F in Au at 750 K was studied in ML-DFT (r2SCAN), where its grain-boundary segregation free energy ΔG_seg equals -0.4 eV.
Chlorine on the oxygen site in orthorhombic P2O5 [Cmcm, #63] was studied in ML-hybrid DFT (HSE06) (remark: further charges may be stable), where its (0/+) charge transition level above the VBM equals 4.5 eV.
Within ML-DFT (r2SCAN), cubic MnHgSc3(210) surface [Pm-3m, #221] is found to have a surface energy γ of 1.4 J/m2.
trigonal SnAlSrF [P3m1, #156] (temperature: 300) was studied in ML-DFT (r2SCAN), where its isotope-pure κph at T = 300 K, averaged over directions (BTE, r2SCAN) equals 4 W m-1 K-1.
P63/mmc AuSn(10-11) on P63mc CdS(11-20) was studied in ML-r2SCAN+rVV10 with HSE06 band edges (remark: this method failed a lab check), where its n-type barrier height equals 0.5 eV.
Within ML-r2SCAN+rVV10, monoclinic Ta2AlO6(021) surface [C2/m, #12] is found to have a surface energy γ of 1.2 J/m2.
Within ML-HSE06 + spin-orbit coupling, the junction between Ga0.0625Al0.9375As and Hg0.5Zn0.5S0.9375Se0.0625, strained to GaAs (110) (remark: this method failed a lab check) is found to have a valence band lineup (first layer measured from the second layer) of 0.6 eV.
Within ML-r2SCAN+rVV10, monoclinic VHgCu2TeS3 [Cm, #8] is found to have an elastic shear modulus of 18 GPa.
Within ML-DFT (r2SCAN), the (31-1) surface of Sc2Hf3C4 [C2/m] is found to have a workfunction of 3.5 eV.
rhombohedral BiSnGaTe(10-11) surface [R3m, #160] was studied in ML-r2SCAN+rVV10, where its surface energy γ equals 0.5 J/m2.
rhombohedral CrLu3O6(0001) surface [R-3, #148] was studied in ML-r2SCAN+U, where its ionization energy equals 4.4 eV.
orthorhombic CuAuK2 [Cmcm, #63] was studied in ML-r2SCAN+rVV10, where its elastic shear modulus equals 9 GPa.
orthorhombic HgZr2 [Pnma, #62] was studied in ML-hybrid DFT (HSE06), where its estimated Eg equals 0.0 eV.
YTe on GaN(10-10) was studied in ML-r2SCAN with HSE06 band edges (remark: this method failed a lab check), where its n-type barrier height equals 0.7 eV.
Within ML-r2SCAN+rVV10, triclinic Cd12CoAs23 [P1, #1] is found to have an elastic shear modulus of 18 GPa.
Within ML-DFT (r2SCAN), trigonal ZnNi2B2 [P-3m1, #164] is found to have an electrical resistivity at 300 K of 15 micro-ohm cm.